# Machine-learning estimates for real and hypothetical materials (not calculations)

ML-r²SCAN predicts that the (20-1) surface of Hf22N5 (C2/m) has a ΔE_O* (r2SCAN) of -3.69 eV. ML-r²SCAN predicts that a film of crystalline CuIr on a-ZrO₂ (remark: a learned potential made the glass; this method failed a lab check) has a metal gate effective work function of 4.76 eV. ML-r²SCAN and r²SCAN+rVV10 gives cubic potassium selenide (Fm3̄m) a total (electronic + ionic) dielectric constant of 5.31. ML-HSE06+D3 predicts that rhombohedral platinum(IV) sulfide (R3̄m) has an electronic part of the relative permittivity (εel) of 10.3. ML-r²SCAN+rVV10 with HSE06 band edges gives the Fm3̄m ScN(100)/I4₁/a SrAu₂O₄(112) interface a valence band step from SrAu₂O₄ to ScN of 1.54 eV. ML-r²SCAN gives the (101̄2) surface plane of hexagonal ZrZn₃O₅ (P6₃/mmc) (from the bulk band edges) a VBM depth below vacuum of 5.76 eV. ML-r²SCAN with HSE06 band edges predicts that the MgIn/ZnO(0001̄) interface (remark: this method failed a lab check) has an electron Schottky barrier of -0.07 eV. ML-HSE06 gives glassy Si₀.₆₂La₀.₃₃Ti₀.₀₅O₁.₀₁₅N₀.₅₄₇ (remark: a learned potential made the glass) an estimated band gap including tail states of 3.77 eV.